Approximate values from a learned model for known or invented materials.

crystal & space group & functional & colour CIELAB (L*) \\
\hline
Zr3Al12Cr2IrRh4 & R-3m & ML-r2SCAN & 76.0 \\
Sr2LaTi & P3m1 & ML-r2SCAN & 81.3 \\
Bi2OsO6 & C2/c & ML-r2SCAN & 56.5 \\
BaPd12P6 & R-3m & ML-r2SCAN & 75.1 \\
Ta4Mn4Al2CrW & Cm & ML-r2SCAN & 80.2 \\
Sr4Al12CuAg3 & Amm2 & ML-r2SCAN & 81.8 \\
Hf2Au2H & P-4m2 & ML-r2SCAN & 75.1 \\
ZrCuB4 & Cmmm & ML-r2SCAN & 73.1 \\
La6Fe5Cu3Ge6Rh3 & R3m & ML-r2SCAN & 76.0 \\
CaScAs4 & Cmmm & ML-r²SCAN+rVV10 & 77.2 \\
LaMnGa16Si3C2 & Cmm2 & ML-r2SCAN & 83.1 \\
Ba2PtAg & P21/m & ML-r2SCAN & 70.1 \\
TmLuOs & Pnma & ML-r2SCAN & 77.3 \\
MgTaPd3Au & R3 & ML-r2SCAN & 77.0 \\
YTl2Pd6Rh5 & P4/mmm & ML-r2SCAN & 82.6 \\
SrSc2Mn4Si6Ir6 & P3m1 & ML-r2SCAN & 73.3 \\
Sr2ScRhO6 & Fm-3m & ML-r2SCAN & 45.5 \\
Ti2NbGe2 & P4/mbm & ML-r2SCAN & 75.0 \\
Co4NiIr5 & Amm2 & ML-r2SCAN & 86.6 \\
FePdPt4 & C2/m & ML-r2SCAN & 86.9 \\
Zr3PrS4 & R3 & ML-r2SCAN & 73.6 \\
NiIr2Sn & R-3m & ML-r2SCAN & 80.7 \\
Sc4GaGeN & Cmcm & ML-r2SCAN & 73.5 \\
MgPdAg2 & P4/mmm & ML-r2SCAN & 84.6 \\
La2IrPdIn & P2_1/m & ML-r2SCAN & 74.7 \\
MgVAl2 & Cmcm & ML-r2SCAN & 78.7 \\
NiZn8 & I4/mmm & ML-r2SCAN & 87.9 \\
Ag3Ga3Ge2 & C2/m & ML-r2SCAN & 86.7 \\
LaNi5Si2 & Cmm2 & ML-r2SCAN & 79.7 \\
Ga2Mn9Ru & P4/mmm & ML-r2SCAN & 77.6 \\
Sc6As2TeS3 & C2/m & ML-r2SCAN & 57.3 \\
Ba3Sr3Ga4 & R3m & ML-r2SCAN & 76.4 \\